Estimated by a model fitted to DFT

We ran ML-estimated r²SCAN+rVV10 on β-Ta2N(11-2-1)/zircon-type NbBO4(110) (remark: this method failed a lab check: work of separation) and found that its work of interfacial separation is 2.4 J/m^2.